Estimated by a model fitted to DFT

1. wurtzite GaN [P63mc], Ge on Ga's site next to interstitial Be: ML-DFT-HSE06 complex binding energy (Fermi level in the middle of the gap, positive means attraction) -1.04 eV
2. CuAu-I ordered InGaAs2 [P-4m2], Mg on In's site next to Sn on Ga's site, an ordered alloy: ML-estimated DFT-HSE06 complex binding energy (Fermi level at the conduction band minimum, positive means attraction) 0.27 eV
3. rutile TiO2 [P42/mnm], interstitial Cu next to interstitial Ti: estimated DFT-HSE06 (remark: shallow levels aren't counted) (3+/+) defect level above the top of the valence band 3.07 eV
4. ceria (cerium(IV) oxide), Cl–Cu complex (Cl_i–Cu_i): ML-DFT-HSE06 (remark: shallow levels aren't counted) (3+/2+) defect level above the top of the valence band 1.65 eV
5. monoclinic hafnium dioxide, Mn–Sr complex (Mn_Hf–Sr_Hf): surrogate DFT-HSE06 (remark: shallow levels aren't counted) (2−/3−) defect level above the top of the valence band 2.36 eV
6. 4H-carborundum, substitutional Ti on the Si site paired with substitutional vanadium on the C site: surrogate DFT-HSE06 (remark: shallow levels aren't counted) (+/0) defect level above the top of the valence band 1.84 eV
7. α-quartz silicon(IV) oxide, Mg–Re complex (Mg_Si–Re_Si): ML-DFT-HSE06 complex binding energy ((Mg_Si–Re_Si)[2−] from Mg_Si[2−] + Re_Si[0], positive means attraction) 0.41 eV
8. bixbyite In2O3 [Ia-3], S on O's site next to interstitial O: ML-estimated DFT-HSE06 complex binding energy (neutral pair from neutral constituents, positive means attraction) 0.95 eV
9. ordered Hf0.5Zr0.5O2 [Pc, monoclinic], Fe–Cu complex (Fe_Hf–Cu_i), compositionally ordered alloy: ML-DFT-HSE06 (remark: shallow levels aren't counted) (3+/2+) defect level above the top of the valence band 0.43 eV
10. aluminium oxide (Al2O3) [C2/m, monoclinic], interstitial Zr (Zr_i) diffusion, θ-phase, q=0: estimated DFT-HSE06 migration barrier 0.8 eV
11. diamond (carbon), O–C complex (O_C–C_i): ML-predicted DFT-HSE06 (remark: shallow levels aren't counted) (2+/+) defect level above the top of the valence band 0.31 eV
12. wurtzite AlN [P63mc], Be on Al's site next to Sn on Al's site: ML-estimated DFT-HSE06 (remark: shallow levels aren't counted) (+/0) defect level above the top of the valence band 0.46 eV
13. diamond cubic elemental silicon, C–Fe complex (C_i–Fe_i): ML-DFT-HSE06 (remark: shallow levels aren't counted) (+/0) defect level below the bottom of the conduction band 0.81 eV
14. zinc-blende gallium monoarsenide, Ni–Ta complex (Ni_Ga–Ta_Ga): estimated DFT-HSE06 (remark: shallow levels aren't counted) (0/−) defect level above the top of the valence band 1.17 eV
15. beta-trisilicon tetranitride [P63/m, hexagonal], H–Na complex (H_i–Na_i): ML-estimated DFT-HSE06 (remark: shallow levels aren't counted) (2+/0) defect level above the top of the valence band 2.41 eV
16. indium gallium zinc oxide (InGaZnO4) [P2/m, monoclinic], Zr–vacancy complex (Zr_In–V_O), compositionally ordered alloy: ML-predicted DFT-HSE06 complex binding energy (Fermi level in the middle of the gap, positive means attraction) -0.55 eV
17. monoclinic ZrO2 [P21/c], Sr on Zr's site next to Ta on Zr's site: ML-predicted DFT-HSE06 (remark: shallow levels aren't counted) (2+/+) defect level below the bottom of the conduction band 4.78 eV
18. diamond-cubic germanium, B–Cl complex (B_Ge–Cl_i): surrogate DFT-HSE06 complex binding energy ((B_Ge–Cl_i)[0] from B_Ge[−] + Cl_i[+], positive means attraction) 0.67 eV
19. cubic scandium(III) oxide, Sn–Cu complex (Sn_Sc–Cu_i): estimated DFT-HSE06 complex binding energy (neutral pair from neutral constituents, positive means attraction) 2.05 eV
20. hexagonal La2O3 [P-3m1], C on La's site next to Te on O's site: estimated DFT-HSE06 (remark: shallow levels aren't counted) (3+/+) defect level above the top of the valence band 1.8 eV
21. β-Ga2O3 [C2/m], C on O's site next to interstitial Mn: ML-estimated DFT-HSE06 (remark: shallow levels aren't counted) (7+/6+) defect level above the top of the valence band 0.76 eV
22. zinc-blende ZnSe [F-43m, cubic], Fe–Fe complex (Fe_i–Fe_i): surrogate DFT-HSE06 complex binding energy ((Fe_i–Fe_i)[+] from Fe_i[0] + Fe_i[+], positive means attraction) 0.39 eV
23. alpha-quartz germanium oxide [P3121, trigonal], F–Cu complex (F_O–Cu_i): ML-DFT-HSE06 complex binding energy ((F_O–Cu_i)[2+] from F_O[+] + Cu_i[+], positive means attraction) -0.57 eV
24. wurtzite BeO [P63mc], interstitial H next to interstitial Ni: ML-DFT-HSE06 (remark: shallow levels aren't counted) (+/0) defect level above the top of the valence band 5.23 eV